Estimated by a model fitted to DFT

Compound  Functional  Remark  Result
C2/m Hf2Te(001) on R-3m KErS2(10-11)  ML-estimated r2SCAN+rVV10  this method failed a lab check: work of separation  work of separation (WoS) 0.79 J m⁻²
Pd<sub>3</sub>Te<sub>2</sub> (010)/CuAl (001) interface  ML-estimated r2SCAN+rVV10  -  work of separation (WoS) 2.52 J m⁻²
NbPd<sub>3</sub> (112)/AlP (110) interface  ML-estimated r2SCAN+rVV10  this method failed a lab check: work of separation  work of separation (WoS) 2.43 J m⁻²
P63/mmc Hf2S(0001) on P63/mmc Ti3Al(0001)  ML-estimated r2SCAN+rVV10  -  work of separation (WoS) 3.96 J m⁻²
NdSe<sub>2</sub> (100)/LaN (100) interface  ML-estimated r2SCAN+rVV10  -  work of separation (WoS) 0.8 J m⁻²
TaRu (110)/Ru (10-10) interface  ML-estimated r2SCAN+rVV10  -  work of separation (WoS) 5.8 J m⁻²
La(001) on Al-ended Ti2AlN(0001) (211 MAX structure)  ML-estimated r2SCAN+rVV10  this method has passed no lab check, and failed one on pairs that react  interfacial cleavage energy 2.11 J m⁻²
Mo (111)/AlSb (111)B interface  ML-estimated r2SCAN+rVV10  this method failed a lab check: work of separation  work of separation (WoS) 3.35 J m⁻²
YMg (100)/PtGe<sub>2</sub> (010) interface  ML-estimated r2SCAN+rVV10  -  work of separation (WoS) 3.13 J m⁻²
Zr<sub>2</sub>InN (0001)/CuAl<sub>2</sub> (110) interface  ML-estimated r2SCAN+rVV10  -  work of separation (WoS) 3.45 J m⁻²
TaN (11-20) [P-62m]/SrBi<sub>2</sub>O<sub>4</sub> (100) interface  ML-estimated r2SCAN+rVV10  this method failed a lab check: work of separation  work of separation (WoS) 0.48 J m⁻²
Im-3m Fe(110) on I-42d CdSnP2(100)  ML-estimated r2SCAN+rVV10  this method failed a lab check: work of separation  work of separation (WoS) 2.45 J m⁻²
RbLaO<sub>2</sub> (10-14)/RbO (011) interface  ML-estimated r2SCAN+rVV10  -  work of separation (WoS) 0.28 J m⁻²
YbIn (110)/Sn (100) interface  ML-estimated r2SCAN+rVV10  -  work of separation (WoS) 1.49 J m⁻²
Sb (0001) on a RuO<sub>2</sub> (110) substrate  ML-estimated r2SCAN+rVV10  this method has passed no lab check, and failed one on pairs that react  interfacial cleavage energy 1.03 J m⁻²
CaS (100)/trigonal Pr<sub>2</sub>O<sub>3</sub> (0001) interface  ML-estimated r2SCAN+rVV10  -  work of separation (WoS) 0.74 J m⁻²
P63/mmc Ta2AlC(0001) on P63/mmc Dy(0001)  ML-estimated r2SCAN+rVV10  -  work of separation (WoS) 3.48 J m⁻²
Cu<sub>3</sub>Al (021)/PdHg (111) interface  ML-estimated r2SCAN+rVV10  -  work of separation (WoS) 2.8 J m⁻²
Pm-3m LaZn(110) on Pm-3m TaIr3(111)  ML-estimated r2SCAN+rVV10  -  work of separation (WoS) 3.49 J m⁻²
Cmcm ZrSi2(010) on F-43m TiPtGe(100)  ML-estimated r2SCAN+rVV10  this method failed a lab check: work of separation  work of separation (WoS) 3.44 J m⁻²
Ta<sub>3</sub>AlC<sub>2</sub> (0001)/rhombohedral MoS<sub>2</sub> (0001) interface  ML-estimated r2SCAN+rVV10  this method failed a lab check: work of separation  work of separation (WoS) 2.12 J m⁻²
Pb (111) on a Cu<sub>2</sub>O (111) substrate  ML-estimated r2SCAN+rVV10  this method failed a lab check: a work of adhesion's change between two substrates  interfacial cleavage energy 1.2 J m⁻²
TiSi (210)/ScNbO<sub>4</sub> (110) interface  ML-estimated r2SCAN+rVV10  this method failed a lab check: work of separation  work of separation (WoS) 0.89 J m⁻²
Hf (0001)/SrTa<sub>4</sub>O<sub>11</sub> (10-12) interface  ML-estimated r2SCAN+rVV10  this method failed a lab check: work of separation  work of separation (WoS) 2.77 J m⁻²
LiPb (10-11)/BPO<sub>4</sub> (100) interface  ML-estimated r2SCAN+rVV10  this method failed a lab check: work of separation  work of separation (WoS) 0.87 J m⁻²
RuO<sub>2</sub> (110)/CsH (110) interface  ML-estimated r2SCAN+rVV10  this method failed a lab check: work of separation  work of separation (WoS) 0.85 J m⁻²
PdCoO<sub>2</sub> (0001)/AlPO<sub>4</sub> (0001) interface  ML-estimated r2SCAN+rVV10  this method failed a lab check: work of separation  work of separation (WoS) 2.37 J m⁻²
P42/mnm MoO2(101) on P4/mmm FePd(101)  ML-estimated r2SCAN+rVV10  -  work of separation (WoS) 2.01 J m⁻²
Pb (111) on a B<sub>2</sub>O<sub>3</sub> (01−11) substrate  ML-estimated r2SCAN+rVV10  this method failed a lab check: a work of adhesion's change between two substrates  interfacial cleavage energy 0.27 J m⁻²
Yb (100)/LaRh (010) interface  ML-estimated r2SCAN+rVV10  -  work of separation (WoS) 1.39 J m⁻²
SiTe<sub>2</sub> (01-11)/TiSi<sub>2</sub> (111) [Fddd] interface  ML-estimated r2SCAN+rVV10  -  work of separation (WoS) 1.05 J m⁻²
TaRu (110)/NbC (100) interface  ML-estimated r2SCAN+rVV10  -  work of separation (WoS) 3.77 J m⁻²